Surrogate-model predictions

1. La2O3, S atom at an interstitial site carrying total charge 0, hexagonal: ML-r2SCAN energy barrier for diffusion (excluding formation) 0.89 eV
2. MgO (Fm-3m), interstitial Br atom in the +3 charge state, rock-salt: estimated HSE06 activation energy for migration 2.25 eV
3. ZnTe (F-43m), Sc migration by the vacancy mechanism, zinc-blende, on Zn's site, paired with a vacancy of Zn, charge -1: surrogate r2SCAN diffusion barrier 1.35 eV
4. HfZrO4, Cu_int carrying total charge 0, ordered ferroelectric: ML-predicted HSE06 diffusion barrier 1.37 eV
5. SnO (P4/nmm), Pt(i) in charge state 0, tetragonal: ML-predicted r2SCAN energy barrier for diffusion (excluding formation) 0.81 eV
6. ZrO2 (P42/nmc), Ta migration by the interstitial mechanism, tetragonal, charge +1: ML-predicted HSE06 long-range migration barrier 2.32 eV
7. Cu2O, interstitial Ru in charge state +2, cuprite: ML-r2SCAN migration barrier 1.16 eV
8. bulk 2H-MoS2, diffusion of interstitial vanadium, +1 charge state: ML-predicted r2SCAN meta-GGA migration barrier 1.1 eV
9. TiSi2, Ru_Si-V_Si pair, C54: ML-estimated r2SCAN kinetic barrier to long-range diffusion 1.72 eV
10. Co (P63/mmc), Ni_Co–V_Co pair, hcp: ML-r2SCAN activation energy for migration 0.83 eV
11. SiGe, ordered as zinc blende (the real alloy is random), Al on interstitial sites with charge +3: estimated HSE06 kinetic barrier to long-range diffusion 1.25 eV
12. wurtzite ZnO, -1 state of Y substituting Zn and migrating via a Zn vacancy: ML-estimated r2SCAN kinetic barrier to long-range diffusion 1.27 eV
13. 3C-SiC, As_C with a neighbouring V_C, q = -1: ML-predicted r2SCAN long-range migration barrier 4.2 eV
14. Ge (Fd-3m), Br migration by the vacancy mechanism, diamond-cubic, on Ge's site, paired with a vacancy of Ge, charge +1: surrogate HSE06 rate-limiting migration barrier 1.53 eV
15. AlAs (F-43m), Ru atom at an interstitial site carrying total charge +2, zinc-blende: ML-predicted r2SCAN migration enthalpy 1.44 eV
16. GaAs (F-43m), interstitial C diffusion, zinc-blende, charge +2: estimated HSE06 kinetic barrier to long-range diffusion 1.1 eV